However they are worded, all statements below give machine-learned estimates of the named method's results, not calculations or measurements. Some random noise has been added.

Density functional theory with ML-predicted r2SCAN puts the segregation energy per dopant atom for the Ni interstitial at the Ge(110) face beneath a layer of NiSi2 (remark: an idealized interface) at -1.45 eV.
The ML-predicted r2SCAN number for the minimum segregation energy (interface minus semiconductor interior, at the most favourable site) of the Ag interstitial placed at the ZrSi-on-Ge(001) interface (remark: an idealized interface) is -2.2 eV.
Estimated interfacial segregation energy for an interstitial O atom at the buried interface of ZrZn-covered Ge(110) (remark: an idealized interface) (ML-predicted r2SCAN): -2.75 eV.
With the ML-predicted r2SCAN functional, the segregation energy (final minus initial energy as the dopant leaves the semiconductor interior for the best interface site) for a single Mo interstitial placed at the NbGe2-on-Si(110) interface (remark: an idealized interface) works out to -2.0 eV.
What does ML-predicted r2SCAN give for the dopant segregation energy (best interface site relative to the semiconductor interior, negative if the interface is preferred) of interstitial H at the Si(110) face beneath a layer of Cr3Si (remark: an idealized interface)? about -1.4 eV.
Density functional theory with ML-predicted r2SCAN puts the best-site segregation energy (interface minus semiconductor interior) for an interstitial Mo atom at the LaGa2/Si(001) interface (remark: an idealized interface) at -1.5 eV.
The interface segregation energy (lowest-energy interface site minus semiconductor bulk site) obtained with ML-predicted r2SCAN for Al on the Si sublattice at the Si(001) face beneath a layer of amorphous HfSiO4 (remark: an idealized interface; a learned potential made the glass) is about -0.65 eV.
